Values estimated by a neural network for possibly hypothetical materials (not calculations).

Task: estimate the ML-HSEsol result for YInTe3 (Cmc21).
Answer: electronic dielectric constant 7.98